Machine-learning estimates for real and hypothetical materials (not calculations).

- Ca$_3$Y$_2$Sb$_4$ (Cmcm): ML-r2SCAN+rVV10 (remark: without LO-TO splitting) maximum zone-center phonon frequency (no LO-TO splitting) 230 cm-1